# Surrogate-model predictions for real and hypothetical materials

compound & symmetry & system & method & remark & result \\
\hline
amorphous Hf43Si35Lu12Al10 oxide & - & - & ML-r²SCAN with HSE06's shift & a learned potential made the glass; this method failed a lab check & estimated Tauc gap 5.90 eV \\
C$_8$H$_{34}$Co$_4$N$_4$O$_{18}$P$_6$ & P$\bar{1}$, #2 & - & ML-HSE06 & - & electronic permittivity 2.54 \\
La$_5$C$_3$N$_2$ (10$\bar{1}$10) & R$\bar{3}$m, #166 & - & ML-RPBE & - & adsorption energy of N by RPBE -1.21 eV \\
Ti3Rh5 on AlGaSb2(001) & - & - & ML-r2SCAN & - & interface energy 0.51 J/m² \\
amorphous P$_{0.74}$Si$_{0.26}$O$_{0.49}$N$_{1.25}$ & - & - & ML-r2SCAN & a learned potential made the glass & static dielectric constant 7.48 \\
Cu$_{16}$O$_7$N & I$\bar{4}$3m, #217 & - & ML-r2SCAN & - & bulk modulus 107 GPa \\
Sr(111)/orthorhombic perovskite-type YAlO$_3$(001) interface & - & - & ML-r²SCAN+rVV10 & this method failed a lab check & work of separation 1.17 J/m² \\
1L ZrNCl in contact with ZrSiTe & - & - & ML-r²SCAN+rVV10 with HSE06 band edges & this method failed a lab check & electron barrier 0.34 eV \\
Bi$_{0.5}$La$_{0.5}$ScO$_3$/PbTiO$_3$ heterojunction, (001) orientation, at the in-plane lattice constant of BiScO$_3$ & - & - & an ML model of a dielectric-dependent hybrid with spin–orbit coupling & this method failed a lab check & electron barrier from the first layer into the second -1.15 eV \\
Cs4ZnSnBi2Sr2 & Pccm & - & ML-HSE06 & - & estimated band gap 0.79 eV \\
Zn$_3$MgTe$_4$ & I$\bar{4}$2m, #121 & interstitial Zn, under the most favorable growth conditions for the defect & ML-r²SCAN+rVV10 with HSE06 band edges & further charges may be stable & formation energy with Fermi level in mid gap 2.15 eV \\
PaFr$_3$Te$_4$ & Cmmm, #65 & - & ML-HSE06 & - & estimated band gap 1.38 eV \\
C3N4 & R-3m & (0001) surface, from the bulk band edges & ML-HSE06 & - & ionization potential 8.10 eV \\
Zn$_4$Si$_{10}$S$_{23}$F$_2$ (40$\bar{1}$) & C2, #5 & - & ML-r2SCAN & - & surface energy 0.24 J/m2 \\
amorphous Sb72S28 & - & - & an ML model of a learned potential & - & density 5.38 g/cm³ \\
HfGe$_2$N$_4$ (001) & P4$_1$22, #91 & - & ML-r2SCAN & - & surface energy 1.44 J/m2 \\